Estimates for ideal, clean interfaces

cubic ZnS (100) with a LaPd3 (100) overlayer; ML-r²SCAN+rVV10 (remark: this method failed a lab check: work of separation); interface separation energy 1.61 J/m2
ScNi2 (100) with a VP (10-10) overlayer; ML-r²SCAN+rVV10; interface separation energy 3.31 J/m2